Surrogate-model predictions

{"formula": "m-HfO2", "case": "beryllium on the hafnium site paired with sulfur replacing an oxygen atom", "xc": "ML-HSE06", "remark": "shallow levels aren't counted", "transition level below conduction band (+2/0) [eV]": 3.17}